Properties predicted by machine learning for real and hypothetical materials (not simulated directly).

Task: estimate the ML-r²SCAN+rVV10 result for ordered MnGa0.5Al0.5Se2 (I-4).
Answer: average LTC at 300 K excluding isotope scattering, from r2SCAN Boltzmann transport calculations 6 W m-1 K-1

Q: What does ML-r2SCAN meta-GGA give for CeTl2V4Zn6O19 (P-1) (300 K)?
A: The phonon thermal conductivity of the isotopically pure crystal is 0.9 W m-1 K-1.

Task: estimate the ML-r²SCAN+rVV10 result for Ag18Hg3I16Br8 (P312) (temperature: 300).
Answer: average LTC at 300 K excluding isotope scattering, from r2SCAN Boltzmann transport calculations 0.24 W m-1 K-1

Task: estimate the ML-r2SCAN meta-GGA result for Mg2SiO4 (I-42d) (at 300 K).
Answer: phonon thermal conductivity of the isotopically pure crystal 12 W m-1 K-1

Q: What does ML-r2SCAN meta-GGA give for BaSr2Te3 (Immm) (300 K)?
A: The phonon thermal conductivity of the isotopically pure crystal is 6 W m-1 K-1.

Task: estimate the ML-r2SCAN meta-GGA result for LiVOsGe (P-1) (at 300 K).
Answer: phonon thermal conductivity of the isotopically pure crystal 13 W m-1 K-1

Task: estimate the ML-r2SCAN meta-GGA result for Sc2GeO4S (Cmce) (300 K).
Answer: phonon thermal conductivity of the isotopically pure crystal 8 W m-1 K-1

Task: estimate the ML-r2SCAN meta-GGA result for Li2PdF6 (P42/mnm) (300 K).
Answer: phonon thermal conductivity of the isotopically pure crystal 3 W m-1 K-1

Task: estimate the ML-r2SCAN meta-GGA result for La4Sn3O12 (R-3) (300 K).
Answer: phonon thermal conductivity of the isotopically pure crystal 3.2 W m-1 K-1

Task: estimate the ML-r2SCAN meta-GGA result for MgAu2GeN4 (I-42m).
Answer: average LTC at 300 K excluding isotope scattering, from r2SCAN Boltzmann transport calculations 15 W m-1 K-1

Q: What does ML-r2SCAN meta-GGA give for Ag2Zr(BO3)2 (C2/m)?
A: The average LTC at 300 K excluding isotope scattering, from r2SCAN Boltzmann transport calculations is 2.3 W m-1 K-1.

Q: What does ML-r²SCAN+rVV10 give for GaInSnSe (Cc)?
A: The average LTC at 300 K excluding isotope scattering, from r2SCAN Boltzmann transport calculations is 5 W m-1 K-1.

Q: What does ML-r2SCAN meta-GGA give for Ag2In2SeTe3 (C2)?
A: The average LTC at 300 K excluding isotope scattering, from r2SCAN Boltzmann transport calculations is 1.3 W m-1 K-1.

Task: estimate the ML-r2SCAN meta-GGA result for MgPO3F (Aem2) (at 300 K).
Answer: phonon thermal conductivity of the isotopically pure crystal 6 W m-1 K-1

Q: What does ML-r²SCAN+U give for Y2NiSiO6 (P-1) (300 K)?
A: The phonon thermal conductivity of the isotopically pure crystal is 5 W m-1 K-1.

Task: estimate the ML-r2SCAN meta-GGA result for YNaO2 (R-3m) (temperature: 300).
Answer: average LTC at 300 K excluding isotope scattering, from r2SCAN Boltzmann transport calculations 9 W m-1 K-1